Estimates, from a fitted model

Columns: ML-estimated mean atomic volume [Å³]; ML-estimated incompressibility [GPa]; ML-estimated formation enthalpy [eV/atom]; ML-estimated highest zone-centre phonon frequency [cm⁻¹]
H12C8BrO3 | 9.53 12 -0.24 3348
AgHgGeS$_{3}$ | 22.6 41 -0.30 414
GdZnAs | 21.0 76 -0.99 220
EuSbO$_{4}$ | 13.02 150 -2.57 752
KNaSrSi$_{4}$O$_{10}$ [P$\bar{1}$] | 14.07 59 -3.07 1151
KRhClF$_{3}$ | 17.05 37 -2.02 544
Cs$_{2}$Si$_{6}$Ni$_{2}$O$_{15}$ | 15.39 54 -2.75 1177
BaCoAg | 26.5 33 0.05 210